crystal, method, remark, p-type Schottky barrier height [eV]
"film of tetragonal TiSb2 (110) on cubic MgF2 (111), fit 2", ML-r2SCAN+rVV10 with HSE06 band edges, this method failed a lab check, 7.00
film of tetragonal ZrS (001) on orthorhombic Ca2SiO4 (100), ML-r2SCAN+rVV10 with HSE06 band edges, this method failed a lab check, 3.67
P21/c MoO2(010) on F-43m InP(110), ML-r2SCAN+rVV10 with HSE06 band edges, this method failed a lab check, 0.94
Fm-3m Ir(111) on Fm-3m GeTe(110), ML-r2SCAN+rVV10 with HSE06 band edges, this method failed a lab check, -0.06
film of orthorhombic Ni2Si (001) on cubic CuI (100), ML-r2SCAN+rVV10 with HSE06 band edges, this method failed a lab check, 0.59
R-3m Bi(0001) on P42/nmc ZrO2(001), ML-r2SCAN+rVV10 with HSE06 band edges, this method failed a lab check, 4.47
film of cubic FeRh (100) on cubic KMnF3 (100), ML-r2SCAN+rVV10 with HSE06 band edges, this method failed a lab check, 2.44
film of face-centered cubic Au (111) on orthorhombic NiFe2O4 (100) [spinel (110)], ML-r2SCAN+rVV10 with HSE06 band edges, this method failed a lab check, 1.45
film of tetragonal TaRu (101) on orthorhombic CaZrO3 (001), ML-r2SCAN+rVV10 with HSE06 band edges, this method failed a lab check, 4.47
film of hexagonal Mo2GaC (0001) on monoclinic Te2O5 (001), ML-r2SCAN+rVV10 with HSE06 band edges, this method failed a lab check, 2.63
P63/mmc Lu(0001) on I-42m Cu2CdSnTe4(103), ML-r2SCAN+rVV10 with HSE06 band edges, this method failed a lab check, 0.34
P63/mmc AlTi4N3(0001) on Pnma Sn2S3(001), ML-r2SCAN+rVV10 with HSE06 band edges, this method failed a lab check, 0.68
film of 3C-Ag (111) on rhombohedral CaMgC2O6 (10-11), ML-r2SCAN+rVV10 with HSE06 band edges, this method failed a lab check, 4.14
film of tetragonal MoSi2 (101) on pyrochlore Gd2Sn2O7 (110), ML-r2SCAN+rVV10 with HSE06 band edges, this method failed a lab check; 4f levels left out, 3.44
film of hexagonal Ti (10-10) on cubic Li2AgSb (110), ML-r2SCAN+rVV10 with HSE06 band edges, this method failed a lab check, -0.07
film of face-centered cubic Au (110) on cubic RuS2 (100), ML-r2SCAN+rVV10 with HSE06 band edges, this method failed a lab check, 1.35
film of CuAu-I-type MnPt (101) on cubic BAs (110), ML-r2SCAN+rVV10 with HSE06 band edges, this method failed a lab check, 0.44
film of tetragonal Hf5Te4 (110) on trigonal Te (10-10), ML-r2SCAN+rVV10 with HSE06 band edges, this method failed a lab check, 0.05
film of trigonal Ta2C (0001) on cubic BeSe (100), ML-r2SCAN+rVV10 with HSE06 band edges, this method failed a lab check, 1.89
film of hexagonal NbAu2 (11-20) on tetragonal MgF2 (110), ML-r2SCAN+rVV10 with HSE06 band edges, this method failed a lab check, 6.74
film of body-centered cubic Nb (110) on tetragonal ZnSnP2 (110), ML-r2SCAN+rVV10 with HSE06 band edges, this method failed a lab check, 0.97
C2/c Pd5B2(100) on Fm-3m BaO(100), ML-r2SCAN+rVV10 with HSE06 band edges, this method failed a lab check, 2.12
film of orthorhombic CaAg (001) on orthorhombic Bi2TeO6 (110), ML-r2SCAN+rVV10 with HSE06 band edges, this method failed a lab check, 2.98
film of TaN (11-20) (P-62m) on cubic SrCl2 (111), ML-r2SCAN+rVV10 with HSE06 band edges, this method failed a lab check, 2.61